ordered Ta₁.₅Nb₀.₅W (P4/mmm) / ML-r2SCAN / shear modulus μ: 59 GPa